Rough figures, taken from calculations and perturbed at random

{"formula": "HfZrO₄", "sg": "#7", "case": "Mg_Hf–La_Zr center, an ordered alloy", "xc": "approximate hybrid DFT (HSE06)", "remark": "the host may rearrange around La_Zr–Mg_Hf(0); the host may rearrange around Mg_Hf(+1); a lower state of Mg_Hf(+1) may be missing", "association energy ((La_Zr-Mg_Hf)× formed from La_Zr′ + Mg_Hf•, > 0 is attractive) [eV]": 1.27}
{"formula": "wurtzite AlN", "sg": "P63mc", "case": "Sc on Al's site next to Sc on Al's site", "xc": "approximate hybrid DFT (HSE06)", "association energy ((Sc_Al-Sc_Al)′ formed from Sc_Al× + Sc_Al× + e⁻, > 0 is attractive) [eV]": -0.19}